compound & functional & remark & Schottky barrier height for electrons [eV] \\
\hline
Sc3Si5 on CdTe(110) & ML-r2SCAN with HSE06 band edges & this method failed a lab check & 0.1 \\
ZrAl$_3$/diamond(111) metal-semiconductor junction & ML-r2SCAN with HSE06 band edges & this method failed a lab check & 4.2 \\
Zr$_3$In/ZnSe(001) metal-semiconductor junction & ML-r2SCAN with HSE06 band edges & this method failed a lab check & 0.8 \\
InP3 on AlGaN2(0001) & ML-r2SCAN with HSE06 band edges & this method failed a lab check & 1.3 \\